Machine-learning estimates, not calculations

Formula	Symmetry	System	Functional	Remark	Result
HfO2	Pca21	P on O's site next to Ta on Hf's site	ML-predicted HSE06	-	pair binding energy ($\mathrm{P_{O}}$[-] + $\mathrm{Ta_{Hf}}$[3-] -> ($\mathrm{P_{O}}$-$\mathrm{Ta_{Hf}}$)[4-], positive if bound) 0.37 eV
C-type Y$_{2}$O$_{3}$	-	complex of a N interstitial and a Sb-on-Y substitution	estimated HSE06	shallow levels aren't counted	trap level E$_{t}$ − E$_{v}$ (+/-) 3.38 eV
cubic C	Fd$\bar{3}$m	complex of a substitutional vanadium dopant and a substitutional vanadium dopant	estimated HSE06	-	pair binding energy ($\mathrm{vanadium_{C}}$[-] + $\mathrm{vanadium_{C}}$[0] -> ($\mathrm{vanadium_{C}}$-$\mathrm{vanadium_{C}}$)[-], positive if bound) 1.4 eV
beta-Si$_{3}$N$_{4}$	-	complex of a Nb-on-Si substitution and a Ga-on-N substitution	ML-estimated HSE06	-	pair binding energy (E$_{F}$ = E$_{v}$ + E$_{g}$/2, positive if bound) 1.29 eV
monoclinic InGaZnO$_{4}$	P2/m	complex of an Y-on-Zn substitution and a W-on-Ga substitution, ordered arrangement of the alloy atoms	surrogate HSE06	-	pair binding energy ($\mathrm{W_{Ga}}$[+] + $\mathrm{Y_{Zn}}$[+] + e⁻ -> ($\mathrm{W_{Ga}}$-$\mathrm{Y_{Zn}}$)[+], positive if bound) -0.17 eV
β-Ga2O3	C2/m	Be on Ga's site next to interstitial C	surrogate HSE06	-	pair binding energy ($\mathrm{Be_{Ga}}$[-] + $\mathrm{C_{i}}$[+] -> ($\mathrm{Be_{Ga}}$-$\mathrm{C_{i}}$)[0], positive if bound) 1.19 eV
molybdenite (MoS$_{2}$)	P6$_{3}$/mmc	complex of a Re-on-Mo substitution and a Mg-on-Mo substitution	surrogate HSE06	-	pair binding energy ($\mathrm{Mg_{Mo}}$[3-] + $\mathrm{Re_{Mo}}$[0] -> ($\mathrm{Mg_{Mo}}$-$\mathrm{Re_{Mo}}$)[3-], positive if bound) 0.66 eV
monoclinic HfZrO$_{4}$	Pc	complex of a Ta-on-Hf substitution and a Ta-on-Hf substitution, ordered arrangement of the alloy atoms	ML-estimated HSE06	shallow levels aren't counted	trap level E$_{t}$ − E$_{v}$ (4-/6-) 5.55 eV
zinc-blende GaAs	F-43m	Ba on Ga's site next to a vacancy of As	estimated HSE06	-	pair binding energy ($\mathrm{Ba_{Ga}}$[+] + $\mathrm{V_{As}}$[+] -> ($\mathrm{Ba_{Ga}}$-$\mathrm{V_{As}}$)[2+], positive if bound) 2.01 eV
diamond cubic Si	Fd$\bar{3}$m	complex of a substitutional Ga dopant and a substitutional B dopant	ML-estimated HSE06	shallow levels aren't counted	trap level E$_{t}$ − E$_{v}$ (-/2-) 0.44 eV
rutile GeO$_{2}$	P4$_{2}$/mnm	complex of a Li interstitial and a Cu interstitial	ML-predicted HSE06	shallow levels aren't counted	trap level E$_{t}$ − E$_{v}$ (+/0) 3.54 eV
4H-SiC	P63mc	Te on C's site next to a vacancy of C	ML-estimated HSE06	shallow levels aren't counted	trap level E$_{t}$ − E$_{v}$ (4+/3+) 0.51 eV
cubic BN	F$\bar{4}$3m	complex of a Li-on-B substitution and a C-on-B substitution	surrogate HSE06	-	pair binding energy ($\mathrm{C_{B}}$[+] + $\mathrm{Li_{B}}$[0] -> ($\mathrm{C_{B}}$-$\mathrm{Li_{B}}$)[+], positive if bound) 0.72 eV
bixbyite In2O3	Ia-3	interstitial Mn next to interstitial vanadium (V, which isn't a vacancy)	ML-predicted HSE06	-	pair binding energy ($\mathrm{Mn_{i}}$[+] + $\mathrm{vanadium_{i}}$[+] -> ($\mathrm{Mn_{i}}$-$\mathrm{vanadium_{i}}$)[2+], positive if bound) 0.52 eV
wurtzite GaN	-	complex of a Te-on-N substitution and a C-on-N substitution	ML-estimated HSE06	-	pair binding energy (E$_{F}$ = E$_{v}$ + E$_{g}$/2, positive if bound) 0.63 eV
tetragonal ZrSiO$_{4}$	I4$_{1}$/amd	complex of a Fe interstitial and a P-on-O substitution	ML-estimated HSE06	-	pair binding energy ($\mathrm{P_{O}}$[+] + $\mathrm{Fe_{i}}$[+] -> ($\mathrm{P_{O}}$-$\mathrm{Fe_{i}}$)[2+], positive if bound) 1.23 eV
wurtzite ZnO	-	complex of a Se-on-O substitution and a Na-on-Zn substitution	estimated HSE06	shallow levels aren't counted	trap level E$_{t}$ − E$_{v}$ (+/0) 0.86 eV
zincblende GaP	-	Re hopping between interstitial positions, q=+1	ML-estimated HSE06	-	migration barrier 1.31 eV
2H-AlN	-	complex of a Zr-on-Al substitution and a Nb-on-Al substitution	ML-estimated HSE06	-	pair binding energy ($\mathrm{Nb_{Al}}$[0] + $\mathrm{Zr_{Al}}$[+] -> ($\mathrm{Nb_{Al}}$-$\mathrm{Zr_{Al}}$)[+], positive if bound) 0.56 eV
hexagonal La$_{2}$O$_{3}$	-	$\mathrm{V_{O}}$-mediated $\mathrm{P_{O}}$ diffusion, q=+1	estimated r2SCAN	-	migration barrier 1.42 eV
zinc-blende InP	F-43m	Na on In's site next to a vacancy of In	surrogate HSE06	-	pair binding energy (n-type limit, E$_{F}$ = E$_{c}$, positive if bound) -1.1 eV
alpha-BeO	-	complex of a N-on-O substitution and a Li-on-Be substitution	ML-estimated HSE06	-	pair binding energy (p-type limit, E$_{F}$ = E$_{v}$, positive if bound) 2.43 eV
zincblende SiGe	F$\bar{4}$3m	complex of a Re-on-Si substitution and a Bi-on-Si substitution, ordered arrangement of the alloy atoms	estimated HSE06	shallow levels aren't counted	trap level E$_{t}$ − E$_{v}$ (+/0) 0.78 eV
monoclinic ZrO$_{2}$	-	Al hopping between interstitial positions, q=+1	ML-r2SCAN	-	migration barrier 2.46 eV
cubic BAs	F-43m	C on As's site next to O on As's site	surrogate HSE06	-	pair binding energy (neutral pair from neutral constituents, positive if bound) 1.39 eV
α-Al2O3	R-3c	Al on O's site next to S on O's site	estimated HSE06	-	pair binding energy (E$_{F}$ = E$_{v}$ + E$_{g}$/2, positive if bound) 1.34 eV
Ge-I	-	complex of a Mn interstitial and a H interstitial	ML-HSE06	-	pair binding energy (neutral pair from neutral constituents, positive if bound) 1.99 eV
2H-WSe2	P63/mmc	C on W's site next to a vacancy of Se	ML-estimated HSE06	-	pair binding energy (p-type limit, E$_{F}$ = E$_{v}$, positive if bound) 0.84 eV
cubic Sc$_{2}$O$_{3}$	-	complex of a F-on-O substitution and a Cl-on-O substitution	estimated HSE06	shallow levels aren't counted	trap level E$_{t}$ − E$_{v}$ (2+/+) 4.91 eV
orthorhombic NiSi	-	$\mathrm{V_{Ni}}$-mediated $\mathrm{W_{Ni}}$ diffusion	ML-predicted r2SCAN	-	migration barrier 2.51 eV
hcp Ru	-	$\mathrm{V_{Ru}}$-mediated $\mathrm{Se_{Ru}}$ diffusion	ML-r2SCAN	-	migration barrier 2.09 eV
alpha-quartz SiO2	P3221	Ca on Si's site next to a vacancy of O	ML-estimated HSE06	shallow levels aren't counted	trap level E$_{t}$ − E$_{v}$ (+/0) 2.09 eV